AgInHfS4 (I-4, tetragonal) by ML-r2SCAN -> maximum thickness-shear-mode (TSM) coupling coefficient k² 3 %
ZnCd2Te3 (Cc, monoclinic) by ML-r²SCAN+rVV10 and r²SCAN -> maximum thickness-shear-mode (TSM) coupling coefficient k² 0 %